# Properties predicted by machine learning for real and hypothetical materials (not calculations)

Sc (0001) on a TiO2 (001) (anatase type) substrate
functional: ML-r2SCAN+rVV10 with HSE06 band edges
electron injection barrier: -0.04 eV

Cu(111) on NaTaO3(010) (orthorhombic perovskite structure)
functional: ML-r2SCAN+rVV10 with HSE06 band edges
electron injection barrier: 0.60 eV

Hf (0001) on a B-type pentoxide-structured Ta2O5 (111) substrate
functional: ML-r2SCAN+rVV10 with HSE06 band edges
electron injection barrier: 0.55 eV

Na(110) on CaWO4(112) (scheelite structure)
functional: ML-r2SCAN+rVV10 with HSE06 band edges
electron injection barrier: 0.46 eV

Mo (110) on a rock salt-structured BaO (110) substrate
functional: ML-r2SCAN+rVV10 with HSE06 band edges
electron injection barrier: 0.02 eV

TiN (001) on a thortveitite-structured Sc2Si2O7 (111) substrate
functional: ML-r2SCAN+rVV10 with HSE06 band edges
electron injection barrier: 1.38 eV

Sc (0001) on a fluorite-structured CaF2 (111) substrate
functional: ML-r2SCAN+rVV10 with HSE06 band edges
electron injection barrier: 1.99 eV

Be(0001) on Li3PO4(110) (lithiophosphate structure)
functional: ML-r2SCAN+rVV10 with HSE06 band edges
electron injection barrier: 5.24 eV

Bi (0001) on a ZrO2 (111) (baddeleyite type) substrate
functional: ML-r2SCAN+rVV10 with HSE06 band edges
electron injection barrier: 1.42 eV

Ag (111) on a spinel-structured MgAl2O4 (001) substrate
functional: ML-r2SCAN+rVV10 with HSE06 band edges
electron injection barrier: 3.26 eV

Au(001) on GeO2(101) (rutile structure)
functional: ML-r2SCAN+rVV10 with HSE06 band edges
electron injection barrier: 0.64 eV

Cu (111) on a TiO2 (001) (anatase type) substrate
functional: ML-r2SCAN+rVV10 with HSE06 band edges
electron injection barrier: 0.18 eV